Estimates, from a fitted model

# ML-estimated elastic constant C11 [GPa]; ML-estimated Debye temperature [K]; ML-estimated thermal conductivity [W/(cm K)]
Cu2.3594Yb0.5898Al0.9088Be0.142 160 321 0.310
Cs2NaBiBr6 30 136 0.00309
As0.8Bi0.2 110 218 0.0172
V3Zn22Ni4Ag3Mo3 190 299 0.114
K4ZnH6 31 301 0.0217
Yb2CoO4 230 370 0.0399
Pd0.62Pt0.38 300 266 0.66
MnLa2O4 210 384 0.0263
BrCdF3 62 204 0.0102
Fe2.925Ca0.081Mg0.069Ga1.9Si2.4Ge0.6O12 270 603 0.0314
LuCs2I5 22 99.6 0.00495
HoCo2P2In 240 360 0.094
Eu0.8Ba0.2Cu1.75P2 150 290 0.052
Mg3Al2Ge3O12 270 665 0.0430
Fe0.39Pd0.61 240 328 0.60
SmBe9N7 340 906 0.077